HfGa2C2H (P-3m1) | ML-r2SCAN+rVV10 | Young's modulus: 245 GPa
Cu4 Ga3 La2 Ni1 (No. 115) | ML-r²SCAN | sunlight absorbed by an opaque piece: 34.3 %